According to ML-r2SCAN and HSE06, Cu2MoO5 in C2/m has a static dielectric constant of 8.6.
According to ML-DFT-r2SCAN, Ca<sub>3</sub>Dy<sub>6</sub>Te<sub>6</sub>N<sub>4</sub> in No. 14 has a static dielectric constant of 18.7.
At the ML-r2SCAN+U and HSE06 level, Mo17O24 in R-3 shows a static dielectric constant of 14.4.
According to ML-r2SCAN and HSE06, La<sub>15</sub>YO<sub>24</sub> in No. 5 has a static dielectric constant of 17.0.
At the ML-DFT-r2SCAN level, YZrNbO<sub>6</sub> in No. 50 shows a static dielectric constant of 26.9.
At the ML-r2SCAN and r2SCAN+rVV10 level, InAlTe3 in Cc shows a static dielectric constant of 11.5.
According to ML-r2SCAN and r2SCAN+rVV10, NpTeCl in R3 has a static dielectric constant of 14.9.
At the ML-DFT-r2SCAN level, Sr<sub>2</sub>CoScO<sub>5</sub> in No. 4 shows a static dielectric constant of 19.5.
At the ML-r2SCAN and HSE06 level, Cr<sub>4</sub>CdNiSnGeS<sub>11</sub> in No. 194 shows a static dielectric constant of 14.5.
According to ML-r2SCAN and r2SCAN+rVV10, Ag<sub>5</sub>Nb<sub>2</sub>S<sub>4</sub>Br<sub>9</sub> in No. 134 has a static dielectric constant of 6.55.
According to ML-r2SCANh, La<sub>8</sub>Bi<sub>16</sub>BrCl<sub>7</sub>O<sub>32</sub> in No. 2 has a static dielectric constant of 30.9.
At the ML-DFT-r2SCAN level, K2LaAcO4 in P41212 shows a static dielectric constant of 17.3.
At the ML-r2SCAN+U and HSE06 level, Ca3La3Ti3Fe7S18O6 in P-1 shows a static dielectric constant of 23.0.
According to ML-r2SCAN+U and HSE06, Fe(TeO<sub>4</sub>)F in No. 15 has a static dielectric constant of 11.0.
At the ML-r2SCAN and r2SCAN+rVV10 level, Ba<sub>5</sub>AsN<sub>5</sub> in No. 12 shows a static dielectric constant of 25.6.
According to ML-r2SCANh, Ba<sub>3</sub>Ca<sub>3</sub>Ta<sub>4</sub>Zn<sub>2</sub>Te<sub>9</sub>Se<sub>9</sub> in No. 164 has a static dielectric constant of 12.0.
According to ML-DFT-r2SCAN, SbAs<sub>2</sub>Au<sub>3</sub>O<sub>12</sub> in No. 15 has a static dielectric constant of 7.3.
At the ML-r2SCAN and HSE06 level, SrLu<sub>2</sub>Al<sub>2</sub>O<sub>7</sub> in No. 139 shows a static dielectric constant of 23.2.
At the ML-r2SCAN+U and HSE06 level, SrLaFeSnO<sub>6</sub> in No. 15 shows a static dielectric constant of 24.5.
At the ML-r2SCAN and r2SCAN+rVV10 level, CaSc<sub>2</sub>S<sub>4</sub> in No. 10 shows a static dielectric constant of 15.2.
At the ML-r2SCAN and r2SCAN+rVV10 level, BaZrS<sub>3</sub> in No. 12 shows a static dielectric constant of 41.3.
According to ML-r2SCAN and HSE06, Cd5Be2O7 in C2 has a static dielectric constant of 10.7.
According to ML-DFT-r2SCAN, BaAl<sub>2</sub>O<sub>4</sub> in No. 40 has a static dielectric constant of 11.0.
At the ML-r2SCAN+U, with HSE06's ε∞ level, GaMoPb<sub>3</sub>O<sub>8</sub> in No. 195 shows a static dielectric constant of 23.4.
According to ML-DFT-r2SCAN, MgCuSn<sub>2</sub>SiAs<sub>5</sub> in No. 1 has a static dielectric constant of 15.6.
At the ML-r2SCAN+U level, Y<sub>2</sub>Ba<sub>2</sub>O<sub>7</sub> in No. 227 shows a static dielectric constant of 19.8.
According to ML-DFT-r2SCAN, RhBiS in P213 has a static dielectric constant of 32.1.
According to ML-r2SCAN+U, with HSE06's ε∞, Ni<sub>8</sub>Fe<sub>8</sub>O<sub>21</sub> in No. 6 has a static dielectric constant of 14.9.
According to ML-DFT-r2SCAN, SrCuScSe3 in C2/m has a static dielectric constant of 18.0.
At the ML-r2SCANh level, Ba2HfIrO6 in P2/m shows a static dielectric constant of 25.5.
At the ML-PBE0 level, Sr<sub>2</sub>Hf<sub>3</sub>O<sub>8</sub> in No. 12 shows a static dielectric constant of 14.0.
According to ML-r2SCAN and r2SCAN+rVV10, Cs<sub>2</sub>Te<sub>3</sub> in No. 36 has a static dielectric constant of 10.3.